compound & space group & case & functional & remark & result \\
\hline
thulium(III) telluride (Tm₂Te₃) & Fddd, no. 70 & (0 1 1) slab & ML-r²SCAN & 4f levels left out & IP 5.39 eV \\
CaSn₂SrZn₂ & P3̄m1, no. 164 & - & ML-r²SCAN & - & incompressibility 44.7 GPa \\
germanium phosphide (GeP) & C2/m, no. 12 & - & ML-r²SCAN & - & predicted bandgap energy 0.80 eV \\
La₁₈.₆Si₁₃.₆Ta₃.₆O₆₄.₂ glass & - & - & an ML model of a learned potential & - & mass density (ρ) 5.22 g/cm³ \\
Ca₃In₃Li₆Mg₂ & Cmcm, no. 63 & - & ML-r²SCAN & - & G-modulus 19.5 GPa \\
Rh₃Pt/alumina gate stack & - & - & ML-r²SCAN & a learned potential made the glass; this method failed a lab check & gate electrode EWF 4.99 eV \\
Au₄Gd₈Ir₃Ni & R3̄m, no. 166 & - & ML-r²SCAN & - & ħω_p 3.55 eV \\
Ti3SiN4 & Pm-3m & (110) surface & an ML model of the study of adsorption in HSE06+D4 (starting from r2SCAN+rVV10's structures) & - & adsorption energy of sulfur from HSE06 with the D4 dispersion correction -1.65 eV \\